Machine-learning estimates, not calculations

monoclinic HfO2 (space group P21/c), Be on Hf's site next to In on Hf's site by ML-DFT-HSE06 (remark: shallow levels aren't counted) -> (2+/+) thermodynamic transition level above the valence band edge 0.26 eV
wurtzite ZnO (space group No. 186), Zr(Zn)–V(Zn) pair by estimated DFT-HSE06 -> E_bind (p-type limit, EF = Ev, > 0 is attractive) 0.47 eV
4H-SiC (space group No. 186), Se(Si)–Co(i) pair by estimated DFT-HSE06 -> E_bind ((Se(Si)–Co(i))^{•} formed from Se(Si)^{×} + Co(i)^{•}, > 0 is attractive) 0.81 eV
YF3 (space group Pnma), Ca migration by the interstitial mechanism, orthorhombic, charge +2 by ML-predicted DFT-r2SCAN -> migration barrier 1.53 eV
zinc-blende AlAs (space group F-43m), vacancy of Al next to interstitial O by estimated DFT-HSE06 (remark: shallow levels aren't counted) -> (-/2-) thermodynamic transition level above the valence band edge 1.36 eV
rutile GeO2 (space group P42/mnm), Ga on Ge's site next to interstitial Cu by ML-estimated DFT-HSE06 (remark: shallow levels aren't counted) -> (+/0) thermodynamic transition level above the valence band edge 2.32 eV
BN (space group No. 216), O(N)–W(B) pair by ML-DFT-HSE06 -> E_bind ((O(N)–W(B))^{•••} formed from O(N)^{•} + W(B)^{••}, > 0 is attractive) -1.46 eV
2H-MoS2, Al(Mo)–Li(Mo) pair by ML-predicted DFT-HSE06 (remark: shallow levels aren't counted) -> (0/-) thermodynamic transition level above the valence band edge 0.11 eV